| Crystal | Space group | Functional | Result |
|---|---|---|---|
| Na2Si3P3 | C2/m, No. 12 | ML-DFT (r2SCAN) | mean linear thermal expansion at 300 K 16.6 ppm/K |
| YB2C14 | Cmmm, No. 65 | ML-r2SCAN, quasi-harmonic to first order | mean linear thermal expansion at 300 K by r2SCAN 4.0 10⁻⁶/K |
| Ca2ZrO4 | Pbam | ML-r2SCAN, quasi-harmonic to first order | mean linear thermal expansion at 300 K by r2SCAN 10.3 10⁻⁶/K |
| La4Y2Cu3P3O6 | Cmcm, No. 63 | ML-DFT (r2SCAN) | mean linear thermal expansion at 300 K 11.3 ppm/K |
| Zr5ZnTc3 | P63/mcm, No. 193 | ML-DFT (r2SCAN) | mean linear thermal expansion at 300 K 7.6 ppm/K |
| CsSbTe2 | R-3m | ML-r2SCAN+rVV10, quasi-harmonic to first order | mean linear thermal expansion at 300 K by r2SCAN 22.9 10⁻⁶/K |
| Os3Al2Si4 | Cmcm, No. 63 | ML-DFT (r2SCAN) | mean linear thermal expansion at 300 K 6.8 ppm/K |
| MgSr4N3 | P63/mmc | ML-DFT (r2SCAN) | mean linear thermal expansion at 300 K 14.0 ppm/K |
| Mg3BeTe4 | C2/c, No. 15 | ML-r2SCAN+rVV10 | mean linear thermal expansion at 300 K 6.9 ppm/K |
| CoTi6N4 | Cmcm | ML-r2SCAN, quasi-harmonic to first order | mean linear thermal expansion at 300 K by r2SCAN 6.9 10⁻⁶/K |
| TaP | I41md | ML-DFT (r2SCAN) | mean linear thermal expansion at 300 K 5.0 ppm/K |
| GeAs4Se4 | P-3m1 | ML-r2SCAN+rVV10 | mean linear thermal expansion at 300 K 17.6 ppm/K |